Surrogate-model predictions

Task: estimate the estimated HSE06 result for the (Be(Hf) + O(i)) complex in o-hafnium oxide in Pca21.
Answer: pair binding energy ((Be(Hf)-O(i))′′ formed from Be(Hf)′′ + O(i)^×, energy released on pairing) 0.95 eV

Task: estimate the ML-estimated HSE06 result for C on N's site next to interstitial C in wurtzite AlN in P63mc.
Answer: pair binding energy ((C(N)-C(i))′′′ formed from C(N)′ + C(i)′′, energy released on pairing) -0.59 eV

Task: estimate the ML-estimated HSE06 result for the (S(O) + Na(i)) complex in bixbyite indium oxide.
Answer: pair binding energy ((S(O)-Na(i))^• formed from S(O)^× + Na(i)^•, energy released on pairing) 0.06 eV

Task: estimate the estimated HSE06 result for the (C(As) + Nb(Al)) complex in AlAs (aluminum arsenide).
Answer: pair binding energy (Fermi energy at mid-gap, energy released on pairing) 0.54 eV

Task: estimate the estimated HSE06 result for the (C(Si) + Be(i)) complex in Si (silicon).
Answer: pair binding energy ((C(Si)-Be(i))^× formed from C(Si)^× + Be(i)^×, energy released on pairing) 0.54 eV

Q: What does ML-estimated HSE06 give for the (Vac(Zn) + Li(i)) complex in ZnO (zinc oxide)?
A: The pair binding energy (neutral pair from neutral constituents, energy released on pairing) is 3.62 eV.

Task: estimate the estimated HSE06 result for the (Si(N) + Zn(Si)) complex in beta-silicon nitride in P63/m.
Answer: pair binding energy ((Si(N)-Zn(Si))^•• formed from Si(N)^•• + Zn(Si)^×, energy released on pairing) 6.11 eV

Q: What does ML-estimated HSE06 give for the complex formed by Zr-site Ta and an interstitial vanadium atom in zircon-type ZrSiO4?
A: The pair binding energy ((Ta(Zr)-vanadium(i))′′ formed from Ta(Zr)′ + vanadium(i)′, energy released on pairing) is 1.4 eV.

Task: estimate the estimated HSE06 result for the (Y(Ga) + Cr(i)) complex in GaN (gallium nitride).
Answer: pair binding energy (neutral pair from neutral constituents, energy released on pairing) 0.32 eV

Q: What does ML-estimated HSE06 give for the (Fe(Ga) + Fe(In)) complex in InGaZnO4 (IGZO) in P2/m (atomically ordered alloy)?
A: The pair binding energy ((Fe(Ga)-Fe(In))^•• formed from Fe(Ga)^• + Fe(In)^•, energy released on pairing) is -0.09 eV.